Within ML-r2SCAN, a neutral Cu vacancy defect in CuPS3 [P4_2/mnm, no. 136] (Cu-rich) is found to have a formation energy of 0.91 eV. A neutral Ag vacancy in Ag5HgSbO6 [P-31c] (Ag-rich) was studied in ML-r2SCAN, where its formation energy equals 0.84 eV. A neutral O vacancy defect in Ru2NbO6 [P-31m, no. 162] (O-rich) was studied in ML-r2SCAN, where its formation energy equals 4.08 eV. Within ML-r2SCAN, a neutral O vacancy defect in LaY2HgO6 [P-1, no. 2] (O-rich) is found to have a formation energy of 0.98 eV.